ML estimates for materials that may not exist.

Calculations on LaGa₂(0001) (P6/mmm) grown on niobium monoboride (010) (Cmcm), coincidence cell 2 with ML-r²SCAN+rVV10 (remark: this method failed a lab check) yield a work of separation of 3.70 J/m^2.
Calculations on cubic Ba₂SbBr (space group Fd-3m, #227) with ML-r²SCAN+rVV10 yield a mh of 3.13 mₑ.
Calculations on Mn5TeCl9 (space group P21212) with ML-r²SCAN+D4 yield a shear elastic modulus of 14.9 GPa.
With an ML model of a dielectric-dependent hybrid with spin–orbit coupling, we obtain for barium stannate/BaZrₓTi₁₋ₓO₃ (x = 0.75), pseudomorphic on BiAl₀.₂₅Sc₀.₇₅O₃(001) (remark: this method failed a lab check) a CBO (second layer − the first layer) of 1.11 eV.